Values estimated by a neural network for real and hypothetical materials:

Q: What does an ML model of a dielectric-dependent hybrid + spin-orbit coupling give for β-In0.25Al0.75GaO3/β-Ga1.5Al0.5O3 on β-Ga2O3(010) (remark: this method failed a lab check)?
A: The hole barrier from the first layer into the second is -0.06 eV.